Task: estimate the ML-r2SCAN meta-GGA result for RuOsB2 (space group Pmm2, orthorhombic).
Answer: R(450 nm) 46.3 %

Task: estimate the ML-r2SCAN meta-GGA result for RuAl2Sn4 (space group C2, monoclinic).
Answer: R(450 nm) 58.9 %

Q: What does ML-r2SCAN meta-GGA give for YMg2Sc9PdPt2 (space group R3m, rhombohedral)?
A: The R(450 nm) is 46.8 %.

Task: estimate the ML-r2SCAN meta-GGA result for SPd2Sc2 (space group I4/mmm).
Answer: R(450 nm) 38.9 %

Task: estimate the ML-r2SCAN meta-GGA result for La2Pt4Ga3 (space group Cmce).
Answer: R(450 nm) 46.1 %

Q: What does ML-r2SCAN meta-GGA give for InNiRuAl (space group F-43m, cubic)?
A: The R(450 nm) is 41.3 %.

Q: What does ML-r2SCAN meta-GGA give for Ca9Y10Zr5S3 (space group Cmmm, orthorhombic)?
A: The R(450 nm) is 47.8 %.

Task: estimate the ML-r2SCAN meta-GGA result for NbMo2Al8 (space group C2/m, monoclinic).
Answer: R(450 nm) 50.7 %

Task: estimate the ML-r2SCAN meta-GGA result for Ti6Cu2P4Pd3 (space group P21, monoclinic).
Answer: R(450 nm) 47.7 %

Q: What does ML-r2SCAN meta-GGA give for Cu2AgGe (space group Cc)?
A: The R(450 nm) is 61.6 %.

Task: estimate the ML-r2SCAN meta-GGA result for Ag5B2Pt2Au2 (space group P2/m, monoclinic).
Answer: R(450 nm) 51.8 %

Q: What does ML-r2SCAN meta-GGA give for CaY4Mg5 (space group Immm, orthorhombic)?
A: The R(450 nm) is 52.8 %.